Estimated by a model fitted to DFT

ML-r2SCAN+rVV10 gives SiO₂(101) (P4₁2₁2) covered by cubic Yb(111) (remark: this method failed a lab check: work of separation) a work of separation W_sep of 2.9 J m⁻².
ML-r2SCAN+rVV10 predicts that orthorhombic SrCaSn(100) covered by cubic Sc₂O₃(100) has a work of separation W_sep of 2 J m⁻².
ML-r2SCAN+rVV10 gives CoAl(110) on top of Ti₅Si₃(101̄0) (Mn5Si3 structure) (remark: this method has passed no lab check, and failed one on pairs that react) a work of separation W_sep of 4.1 J m⁻².
ML-r2SCAN+rVV10 gives bcc Mo(110) covered by rhombohedral LaCuO₃(011̄2) a work of separation W_sep of 5.8 J m⁻².
ML-r2SCAN+rVV10 predicts that chalcopyrite AgInTe₂(110) covered by cubic NaF(100) has a work of separation W_sep of 0.2 J m⁻².
ML-r2SCAN+rVV10 predicts that P-6m2 MoC(10-10) on Cmcm TaB(111) has a work of separation W_sep of 5 J m⁻².
ML-r2SCAN+rVV10 predicts that pyrochlore La₂Sn₂O₇(100) covered by C15 YPt₂(100) (remark: this method failed a lab check: work of separation) has a work of separation W_sep of 4.6 J m⁻².
ML-r2SCAN+rVV10 gives hexagonal NiSb(101̄0) covered by orthorhombic IrGe(001) a work of separation W_sep of 1.7 J m⁻².
ML-r2SCAN+rVV10 gives cubic Cu₃Au(100) covered by rock-salt InTe(111) a work of separation W_sep of 1.7 J m⁻².
ML-r2SCAN+rVV10 gives cubic Fe(110) covered by orthorhombic Hf₃AlN(001) a work of separation W_sep of 3.9 J m⁻².
ML-r2SCAN+rVV10 gives Fe(110) on top of TiAl-terminated Ti₃AlC(001) (antiperovskite structure) (remark: this method has passed no lab check, and failed one on pairs that react) a work of separation W_sep of 3.8 J m⁻².
ML-r2SCAN+rVV10 predicts that P63/mmc Nb2GaC(0001) on Fm-3m ErSb(100) has a work of separation W_sep of 2.7 J m⁻².
ML-r2SCAN+rVV10 gives orthorhombic Pb₃O₄(100) covered by cubic InP(110) a work of separation W_sep of 1.4 J m⁻².
ML-r2SCAN+rVV10 gives Pm-3n Cr3Si(111) on P63/mmc WS2(0001) (remark: this method failed a lab check: work of separation) a work of separation W_sep of 1.5 J m⁻².
ML-r2SCAN+rVV10 predicts that P6/mmm ZrB2(11-20) on Pnma PdSi(101) has a work of separation W_sep of 3.2 J m⁻².
ML-r2SCAN+rVV10 predicts that P-3m1 CaCd2Sb2(0001) on I-42d CuInS2(110) has a work of separation W_sep of 0.7 J m⁻².
ML-r2SCAN+rVV10 gives fcc Rh(100) covered by cubic LuRh₂(111) a work of separation W_sep of 4.7 J m⁻².
ML-r2SCAN+rVV10 predicts that tetragonal TiSb₂(112) covered by monoclinic MoO₂(010) has a work of separation W_sep of 1.6 J m⁻².
ML-r2SCAN+rVV10 gives half-Heusler YPtSb(110) covered by hexagonal Si₃N₄(101̄0) a work of separation W_sep of 2 J m⁻².
ML-r2SCAN+rVV10 gives trigonal Er₂O₂Se(011̄1) covered by β′-TaRu(101) (remark: this method failed a lab check: work of separation) a work of separation W_sep of 2 J m⁻².
ML-r2SCAN+rVV10 predicts that R-3m Ba3Nb2O8(0001) on Pm-3m KMnF3(111) has a work of separation W_sep of 0.7 J m⁻².
ML-r2SCAN+rVV10 gives CsCl-type HoHg(100) covered by tetragonal Y₂BiO₂(103) a work of separation W_sep of 2 J m⁻².
ML-r2SCAN+rVV10 predicts that aragonite-type NdBO₃(011) covered by cubic ScPd₃(111) (remark: this method failed a lab check: work of separation) has a work of separation W_sep of 1.5 J m⁻².
ML-r2SCAN+rVV10 predicts that trigonal Ta₂C(011̄1) covered by tetragonal CuAl₂(101) has a work of separation W_sep of 3.1 J m⁻².